Estimates, from a fitted model

In AsGeRu, ML-estimated band gap is 0.42 electron volts. In Nb$_{0.92}$W$_{0.08}$FeSb, ML-estimated thermal conductivity κ is 0.120 W/(cm K). In NaEuSe$_2$, ML-estimated band gap is 1.45 electron volts. In Ir$_2$MnSb$_{0.5}$Ge$_{0.5}$, ML-estimated Debye characteristic temperature is 213 kelvin. In Fe$_{0.933}$Si$_{1.94}$Al$_{0.06}$, ML-estimated elastic modulus is 261 GPa. In Cd$_{0.94}$Zn$_{0.06}$Se, ML-estimated band gap is 1.51 electron volts. In NdBe13, ML-estimated C11 is 309 gigapascals. In CoNi$_{0.2}$Ag$_{0.8}$Sb, ML-estimated isotropic shear modulus is 46 GPa. In Zn$_2$SiLi$_2$S$_5$, ML-estimated refractive index is 2.3. In monoclinic Na$_2$NiV$_4$Se$_{12}$ (P2$_1$/c), ML-estimated average atomic volume is 22 Å³/atom. In Na$_2$LiFeF$_6$, ML-estimated average atomic volume is 11.6 Å³/atom. In Mo2.06S2.9Te0.1, ML-estimated formation enthalpy is -0.78 eV/atom. In hexagonal DyCdTi (P$\bar{6}$2m), ML-estimated Debye characteristic temperature is 223 kelvin. In rhombohedral Cr$_2$Se$_{0.3}$Te$_{1.7}$S (R$\bar{3}$m), ML-estimated electron work function is 4.98 eV. In Ba$_2$SnAuI$_4$Cl$_7$, ML-estimated formation enthalpy is -1.46 eV/atom. In Rb3RuO3, ML-estimated band gap is 1.12 electron volts.